Estimates, from a fitted model

# ML-estimated high-frequency relative permittivity; ML-estimated Debye temperature [K]; ML-estimated band gap E_g [eV]; ML-estimated linear thermal expansion coefficient [ppm/K]; ML-estimated heat of formation [eV/atom]
CuF₆Fe₂ 3.09 377 2.35 12.4 -2.3
R-3m FNZr 5.2 516 3.13 9.0 -2.8
Cs₂In₁₂S₁₉ 6.1 226 2.16 14.0 -0.9
Nd1.84Sm0.16S3 7.1 294 2.44 12.6 -2.4
Cd₂Si 17.5 273 0.51 16.2 0.02
GeSe₂Sr₂Te₂ 6.6 185 1.25 16.6 -1.3
AlS 5.9 323 2.64 12.0 -1.2
LiNbO₅Si 3.68 566 4.42 8.8 -2.9
MgO₉Pb₃Ta₂ 5.6 327 3.68 7.2 -2.4
Mg1.86Mn0.14SiO4 2.70 744 6.26 8.8 -3.2
Cs3In2Sb3 7.9 119 0.91 26.7 -0.45
CaFe2Cl2O7 3.46 335 2.42 17.9 -1.2
Mg2SrP2 6.9 424 2.09 12.4 -1.1
HoPb3Br9 4.91 123 3.44 27.5 -1.3
Cr2CdTe4 10.4 189 0.68 8.4 -0.45
CoLaS₅Zr 9.2 322 1.13 13.9 -1.7
CuFe₁.₈Co₀.₂S₄ 13.7 347 0.27 11.3 -0.53
InP0.06Sb0.94 15.0 208 0.18 5.3 -0.16
LaO₇Ru₂Sc 7.7 472 0.34 8.1 -2.4
Eu₂I₁₃Rb₉ 2.92 114 3.18 34.3 -1.7
LiBi2SbO6 5.1 313 2.82 12.9 -1.6
Al₀.₆₄In₀.₁₀₄Sc₀.₀₂₆Ga₀.₂₃N 4.57 715 4.30 4.5 -1.3
Ge₃Mo₂O₂₁Pr₂Zn₆ 3.71 388 3.20 6.5 -2.2
CaCsP 5.5 198 1.92 20.9 -1.0